A fitted model's guesses (not simulated directly).

* monolayer GeS on VS2: ML-r2SCAN+rVV10 with HSE06 band edges (remark: this method failed a lab check) Schottky barrier height for electrons 2.09 eV
* monolayer SnSe2 on PtTe2: ML-r2SCAN+rVV10 with HSE06 band edges (remark: this method failed a lab check) Schottky barrier height for electrons 0.15 eV
* monolayer GeSe on Zn(10-10): ML-r2SCAN+rVV10 with HSE06 band edges (remark: this method failed a lab check) Schottky barrier height for electrons 0.85 eV
* monolayer PbI2 on a Pb(100) electrode: ML-r2SCAN+rVV10 with HSE06 band edges (remark: this method failed a lab check) Schottky barrier height for electrons -0.24 eV
* monolayer BiOCl on ZrTe2: ML-r2SCAN+rVV10 with HSE06 band edges (remark: this method failed a lab check) Schottky barrier height for electrons 0.32 eV
* monolayer GaTe on Ni(111): ML-r2SCAN+rVV10 with HSE06 band edges (remark: this method failed a lab check) Schottky barrier height for electrons 0.70 eV
* monolayer PbI2 on Co(0001): ML-r2SCAN+rVV10 with HSE06 band edges (remark: this method failed a lab check) Schottky barrier height for electrons -0.04 eV
* monolayer MoSi2N4 on Bi(01-12): ML-r2SCAN+rVV10 with HSE06 band edges (remark: this method failed a lab check) Schottky barrier height for electrons 0.38 eV
* monolayer ZrS3 on a Ta(111) electrode: ML-r2SCAN+rVV10 with HSE06 band edges (remark: this method failed a lab check) Schottky barrier height for electrons -0.03 eV
* monolayer GaS on Al(111): ML-r2SCAN+rVV10 with HSE06 band edges (remark: this method failed a lab check) Schottky barrier height for electrons 0.62 eV
* monolayer WSSe (Se side down) on a Ta(110) electrode: ML-r2SCAN+rVV10 with HSE06 band edges (remark: this method failed a lab check) Schottky barrier height for electrons 0.94 eV
* monolayer WSSe (S side down) on Ta(110): ML-r2SCAN+rVV10 with HSE06 band edges (remark: this method failed a lab check) Schottky barrier height for electrons 0.69 eV
* monolayer GeS on graphite: ML-r2SCAN+rVV10 with HSE06 band edges (remark: this method failed a lab check) Schottky barrier height for electrons 1.55 eV
* monolayer WSSe (Se side down) on a TiN(110) electrode: ML-r2SCAN+rVV10 with HSE06 band edges (remark: this method failed a lab check) Schottky barrier height for electrons 0.47 eV
* monolayer SnSe on a Zn(0001) electrode: ML-r2SCAN+rVV10 with HSE06 band edges (remark: this method failed a lab check) Schottky barrier height for electrons 0.70 eV
* monolayer MoSe2 on an Ag(111) electrode: ML-r2SCAN+rVV10 with HSE06 band edges (remark: this method failed a lab check) Schottky barrier height for electrons 0.46 eV